{"formula": "SrCaMnGa", "sg": "R3m", "xc": "ML-r2SCAN+rVV10", "lowest-energy plasmon [eV]": 9.6}
{"formula": "AuIn3 intermetallic", "sg": "P4/mmm", "xc": "ML-r2SCAN", "mean imaginary part of the interband dielectric function from 800 to 2500 nm": 54.6}
{"formula": "Ta2Te4O13", "sg": "I2_12_12_1", "xc": "ML-r2SCAN + spin-orbit coupling", "conduction-band spin splitting [meV]": 24.0}
{"formula": "Mg4Pd2Ba intermetallic", "sg": "P-6", "xc": "ML-r2SCAN", "reflectance at 633 nm [%]": 70.6}